Estimates for ideal, clean interfaces

{"compound": "Fd-3m SrPd2(110) on Pbca ZnAs(010)", "method": "ML-estimated r²SCAN+rVV10", "remark": "this method failed a lab check: work of separation", "work of separation [J/m²]": 2.05}
{"compound": "TiB (101) on top of KErTe2 (0001)", "method": "ML-estimated r²SCAN+rVV10", "remark": "this method failed a lab check: work of separation", "work of separation [J/m²]": 1.04}